A fitted model's guesses for materials that may not exist (not simulated directly):

Mg2SiTe4 (space group Fd-3m); ML-HSE; predicted energy gap 0.17 eV
Pr2FeRuSi2 (space group P-4m2); ML-r²SCAN; B_0 70 GPa
rhombohedral CdInAsS (space group #160), S vacancy defect (v(S)), Δμ at the growth limit of lowest defect ΔH_f; ML-r2SCAN+rVV10 with HSE06 band edges (remark: further charges may be stable); E_form (E_F at midgap) 1.38 eV
amorphous SiO2/HfO2 with an oxide layer of 75% Po and 25% Te; ML-r²SCAN (remark: a learned potential made the glass; this method failed a lab check; the HfO2 is largely crystalline); gate threshold voltage shift -0.891 V